Approximate values from a learned model for real and hypothetical materials (not calculations).

When Al on Ba's site in BaYCuO3 (P63/mmc) is calculated with ML-r2SCAN+rVV10 with HSE06 band edges (remark: further charges may be stable), the ε(0/+) − E_v is 2.60 eV.
When Mg(Hg) in HgMg2Te3 (Cc) (in the growth that favours it most) is calculated with ML-r2SCAN+rVV10 with HSE06 band edges (remark: further charges may be stable), the defect formation energy at mid-gap is -0.03 eV.
We ran ML-DFT-r2SCAN on BaFeNiPdS5 (P-1) and found that its compression modulus is 45.2 GPa.
When In(Al) in AgAlTe2 (I-42d) (in the growth that favours it most) is calculated with ML-r2SCAN+rVV10 with HSE06 band edges (remark: further charges may be stable), the defect formation energy at mid-gap is 0.08 eV.
We ran ML-r2SCAN+rVV10 with HSE06 band edges on TiNiSn (100) (F-43m)/CaF2 (110) (Fm-3m) and found that its valence band offset of TiNiSn with respect to CaF2 is 5.79 eV.
We ran ML-r2SCAN+rVV10 with HSE06 band edges on BeS (111)B (F-43m)/LaNbO4 (110) (C2/c), lattice match 2 and found that its valence band offset of BeS with respect to LaNbO4 is 1.81 eV.
We ran ML-DFT-r2SCAN on Na3NpP6Th2 (C2/m) and found that its average electron effective mass is 10.0 m_0.
We ran ML-r2SCAN+rVV10 on amorphous Si55Zn25Al20 oxide (remark: a learned potential made the glass) and found that its formation energy is -2.73 eV/atom.
We ran ML-r2SCAN+rVV10 on neutral V(S) in MoS2Se2W (R3m) (S-rich) and found that its energy of formation is 3.50 eV.
When amorphous Hf39Zr37Si17La7 oxide is calculated with ML-r2SCAN+rVV10 (remark: a learned potential made the glass), the formation energy is -3.58 eV/atom.
We ran ML-r2SCAN+rVV10 on C6H9N5O4 (P-1) and found that its compression modulus is 18.3 GPa.
When LaO6Y3 (P-1) is calculated with ML-DFT-r2SCAN, the estimated E_g is 4.41 eV.
We ran ML-r2SCAN with HSE06 band edges on a vanadium dopant on a zirconium site in Be2Cr2GeO13Zr3 (P4332) (in the growth that favours it most) (remark: further charges may be stable) and found that its defect formation energy at mid-gap is 0.96 eV.
When the (Sn_Ir + Ir_Sn) defect complex in IrO6Sn2 (C2/m) (charge: 0) is calculated with ML-DFT-r2SCAN, the energy required to interchange two atoms on nearby lattice sites is 0.16 eV.
We ran ML-r2SCAN+rVV10 with HSE06 band edges on Re (0001) (P63/mmc) on top of B4C (010) (Cm) (remark: this method failed a lab check) and found that its n-type Schottky barrier height is 2.35 eV.
We ran ML-PBEsol with spin–orbit coupling on RuS2Y6 (P-62m) and found that its resistivity ρ at 300 K is 170 μΩ cm.
We ran ML-DFT-r2SCAN on BiN (F-43m) (at 300 K) and found that its monoisotopic lattice thermal conductivity is 14.1 W m-1 K-1.
We ran ML-DFT-r2SCAN on CaCuO10Si4 (P4/ncc) (at 300 K) and found that its monoisotopic lattice thermal conductivity is 1.88 W m-1 K-1.
We ran ML-r2SCAN+rVV10 with HSE06 band edges on PbTiO3 (100) (Pm-3m)/Pb2ZrTiO6 (110) (I4mm) [perovskite (100)] and found that its valence band offset of PbTiO3 with respect to Pb2ZrTiO6 is 0.00 eV.
We ran ML-HSE06 with spin–orbit coupling on the Ga0.5625Al0.4375N–Zn0.8125Mg0.1875O heterointerface, strained to GaN (0001) (remark: this method failed a lab check) and found that its conduction band offset of Mg0.1875Zn0.8125O with respect to Al0.4375Ga0.5625N is -0.65 eV.
We ran ML-r2SCAN+rVV10 on a-AlZrSe (atomic ratio Al:Zr:Se = 49:32:19) (remark: a learned potential made the glass) and found that its ρ is 4.70 g cm⁻³.
When H4MoN4W (P-6m2) is calculated with ML-DFT-r2SCAN, the average linear thermal expansion coefficient at room temperature is 8.1 ppm/K.
When PdAs2 (100) (Pa-3) on top of Mg2Sn (111) (Fm-3m) is calculated with ML-r2SCAN+rVV10 with HSE06 band edges (remark: this method failed a lab check), the n-type Schottky barrier height is 0.21 eV.
We ran ML-r2SCAN+rVV10 with HSE06 band edges on SrO (001) (rock salt structure) covered by Cd (0001) and found that its n-type Schottky barrier height is 2.29 eV.
When V(Cu) in Cu2Te (P43212) is calculated with ML-r2SCAN with HSE06 band edges (remark: further charges may be stable), the ε(-/0) − E_v is 0.00 eV.
When GdSc9H3S3Br21 (P21/c) (at 300 K) is calculated with ML-r2SCAN+rVV10, the monoisotopic lattice thermal conductivity is 0.72 W m-1 K-1.
When Ru in dilute solid solution in Mo is calculated with ML-DFT-r2SCAN, the ΔH_sol (elemental solute reference) is 0.60 eV.
When the Ga0.5In0.5P–Mg0.75Cd0.25S heterointerface, strained to GaAs (001) is calculated with ML-HSE06 with spin–orbit coupling (remark: this method failed a lab check), the conduction band offset of Cd0.25Mg0.75S with respect to In0.5Ga0.5P is 0.08 eV.
We ran ML-r2SCAN+rVV10 with HSE06 band edges on Immm Rb2PtS2(011) on P42/mnm TiO2(110) and found that its valence band offset of Rb2PtS2 with respect to TiO2 is 2.55 eV.
We ran ML-r2SCAN+rVV10 on Pm-3m KMgF3(100) on P63/mmc MoSe2(0001) (remark: this method failed a lab check) and found that its separation work is 0.36 J/m².
When H4KO5Sb(1 0 1) surface (P4/m) is calculated with ML-r2SCAN+rVV10, the surface energy σ is 0.46 J/m².
When Pnma SrCaSn(100) on P42/mnm SnO2(100) is calculated with ML-r2SCAN+rVV10 with HSE06 band edges, the valence band offset of SrCaSn with respect to SnO2 is 3.59 eV.